* BaNa2I8 (I-4): ML-DFT (r2SCAN) hole effective mass mh* 2.18 m₀